Neural-network predictions for known or invented materials:

With ML-r²SCAN+rVV10, we obtain for glassy Zr–Bi–O (24.3 at.% Zr, 10.9 at.% Bi and 64.9 at.% O) (remark: a learned potential made the glass) a formation energy per atom of -3.01 eV/atom.